ML estimates for materials that may not exist

Y<sub>2</sub>Pd<sub>4</sub>Ga<sub>3</sub> (Cmce, orthorhombic) / ML-r²SCAN / width of hyperbolic range 0.000 eV
WCrNi<sub>6</sub> (P4/mmm, tetragonal) / ML-r²SCAN / log moment slope with log volume 0.93
LaPdGa<sub>2</sub>Co<sub>2</sub> (P-3m1, trigonal) / ML-r²SCAN / interband ε2 (1.25 eV) 29.3
Ca<sub>2</sub>Nb<sub>9</sub>GaC<sub>2</sub>O<sub>10</sub> (P-62m, hexagonal) / ML-r²SCAN / resistivity times mean free path along worst axis 180 ×10⁻¹⁶ Ω m²
Sr2V2O7 (C2/m) / ML-r²SCAN / bulk over shear modulus 3.18
Cs<sub>2</sub>MnSe<sub>2</sub> (Ibam, orthorhombic) / ML-r²SCAN+rVV10 / highest phonon frequency 231 cm-1
ZnV<sub>2</sub>O<sub>6</sub> (C2/m, monoclinic), N-for-O substitution, at the chemical potential limit most favorable to the defect / ML-r²SCAN with HSE06 band edges (remark: further charges may be stable) / formation energy with Fermi level at valence band top (charge 0) 4.26 eV
HfFe<sub>3</sub>Sn<sub>2</sub>B<sub>6</sub>Mo<sub>2</sub> (Immm, orthorhombic) / ML-r²SCAN / absorption of a small sphere in water (700 to 1350 nm) 4.18 μm²/μm³
BaSr<sub>2</sub>ZnSe<sub>4</sub> (Cmcm, orthorhombic) / ML-r²SCAN+rVV10 / elastic constant (C33) 76 GPa
Zr5NbN5 (C2/m) / ML-r²SCAN / elastic constant (C66) 126.6 GPa
spinel ZnRh<sub>2</sub>O<sub>4</sub>, Fe-for-Rh substitution / ML-r²SCAN with HSE06 band edges (remark: further charges may be stable) / transition level below conduction band (+1/0) 2.43 eV
Mg<sub>2</sub>Ir<sub>2</sub>Ag<sub>3</sub> (C2/m, monoclinic) / ML-r²SCAN / mean sound speed 2.23 km/s
Ba<sub>5</sub>Mg<sub>8</sub>V<sub>7</sub>Ge<sub>8</sub>PO<sub>35</sub> (P1, triclinic) / ML-r²SCAN+U / log moment slope with log volume 0.16
BaAlB<sub>3</sub>O<sub>7</sub> (Cmme, orthorhombic) / ML-r²SCAN / elastic constant (C33) 365 GPa
NaWO2(AsO4) (Pna21) / ML-r²SCAN / vibrational free energy (200 K) 61.7 meV/atom
Ag<sub>3</sub>TaTe<sub>2</sub>S<sub>2</sub> (P3m1, trigonal) / ML-r²SCAN+rVV10 and r²SCAN / elastic constant (C44) 9.2 GPa
Pt<sub>4</sub>Au<sub>3</sub>Al (R3m, rhombohedral) / ML-r²SCAN / net moment 0.000 μB/atom
Hf<sub>6</sub>InSb (C2/m, monoclinic) / ML-r²SCAN / least unscreened plasma energy over polarisations 2.67 eV
SrCu(CO<sub>3</sub>)<sub>2</sub> (P-1, triclinic) / ML-r²SCAN+U / Curie Weiss temperature -7 K
C<sub>14</sub>H<sub>16</sub>N<sub>8</sub>S (P2<sub>1</sub>, monoclinic) / ML-r²SCAN+rVV10 shifted to the HSE06 gap / predicted onset above band gap 0.037 eV
K<sub>3</sub>CrBr<sub>3</sub>Cl<sub>3</sub> (R-3c, rhombohedral) / ML-r²SCAN+U+rVV10 / hole mass (in the ab plane) 5.2 m_e
BiSbH<sub>6</sub> (C2, monoclinic) / ML-r²SCAN+rVV10 / distance to the next valence band 0.891 eV
padmaite (PdBiSe) / ML-r²SCAN / elastic constant (C44) 29.9 GPa
Na<sub>8</sub>Be<sub>2</sub>FeP<sub>5</sub> (F-43m, cubic) / ML-r²SCAN / size of hydrostatic d 0.32 pC/N
CaPuF4 (C2/m) / ML-r²SCAN+rVV10 / formation energy with spin-orbit coupling -3.77 eV/atom
high-temperature Ba<sub>3</sub>Y(BO<sub>3</sub>)<sub>3</sub> (0001) surface, from the bulk band edges / ML-r²SCAN / electron affinity -0.63 eV
Ac<sub>2</sub>NiBiO<sub>6</sub> (R-3, rhombohedral) / ML-r²SCAN+U shifted to the HSE06 gap / onset of direct absorption at 10 per μm 1.76 eV
Mg2Ag17 (R-3m) / ML-r²SCAN / rms Fermi velocity 11.6 ×10⁵ m/s
AlAg<sub>4</sub>Au<sub>3</sub>I<sub>9</sub>Br<sub>7</sub> (C2/c, monoclinic) / ML-r²SCAN+rVV10 / formation energy with spin-orbit coupling -0.36 eV/atom
Nb (110) deposited on berlinite-structured GaPO<sub>4</sub> (01−12) / ML-r²SCAN+rVV10 (remark: this method failed a lab check) / contact angle 98 degrees
CoPtZnGa (F-43m, cubic) / ML-r²SCAN / largest spin moment within a sphere 1.54 μB
LiFeIn<sub>2</sub> (P4/mmm, tetragonal) / ML-r²SCAN / lead of parallel spins over the best other order -70 meV per magnetic atom